{"compound": "monoclinic Ra6TeO2S3", "space_group": "C2/m", "method": "ML-r²SCAN+rVV10", "predicted volume deformation potential of the minimum direct band gap [eV]": 1.26}
{"compound": "BaAs2At8", "space_group": "C2/m", "method": "ML-r²SCAN+rVV10", "predicted volume deformation potential of the minimum direct band gap [eV]": 0.95}
{"compound": "monoclinic NdSc3(BO3)4", "space_group": "P2/m", "method": "ML-r²SCAN+U", "remark": "4f levels left out", "predicted volume deformation potential of the minimum direct band gap [eV]": -4.79}
{"compound": "cubic Ca2NbMoO6", "space_group": "Fm-3m", "method": "ML-r²SCAN+U", "predicted volume deformation potential of the minimum direct band gap [eV]": 3.76}
{"compound": "orthorhombic Ca6MgGeSe8", "space_group": "Pmm2", "method": "ML-DFT (r2SCAN)", "predicted volume deformation potential of the minimum direct band gap [eV]": 2.31}
{"compound": "tetragonal Lu2MgO4", "space_group": "I4/mmm", "method": "ML-DFT (r2SCAN)", "predicted volume deformation potential of the minimum direct band gap [eV]": -0.61}
{"compound": "cubic Rb2PbZnF6", "space_group": "Fm-3m", "method": "ML-DFT (r2SCAN)", "predicted volume deformation potential of the minimum direct band gap [eV]": -0.22}
{"compound": "orthorhombic Ba2BiGaO5", "space_group": "Pbcm", "method": "ML-r²SCAN+U", "predicted volume deformation potential of the minimum direct band gap [eV]": -0.11}
{"compound": "hexagonal Cs3CeGa2OF11", "space_group": "P63mc", "method": "ML-DFT (r2SCAN)", "predicted volume deformation potential of the minimum direct band gap [eV]": -1.06}
{"compound": "trigonal Pb3Zr2SnO9", "space_group": "P3m1", "method": "ML-DFT (r2SCAN)", "predicted volume deformation potential of the minimum direct band gap [eV]": -2.49}
{"compound": "triclinic SrTi11O20", "space_group": "P-1", "method": "ML-r²SCAN+U", "predicted volume deformation potential of the minimum direct band gap [eV]": 2.86}
{"compound": "trigonal HgPtF6", "space_group": "P3", "method": "ML-DFT (r2SCAN)", "predicted volume deformation potential of the minimum direct band gap [eV]": -1.47}